Compound  Symmetry  System  Theory  Remark  Result
CuIn₃Ru₆Sr₂₂  I4/mmm  -  ML-r2SCAN  -  estimated band gap E_g 0.00 eV
Zr₃Mo on top of HfO₂  -  -  ML-r2SCAN  a learned potential made the glass  unrelaxed W_ad 3.52 J m-2
AgIrTe  C2/m  (101) surface  ML-r2SCAN  -  work function 4.57 eV
AlNb₁₂Sb₂Sn  Fm3̄  -  ML-r2SCAN  -  ΔE_f -0.26 eV per atom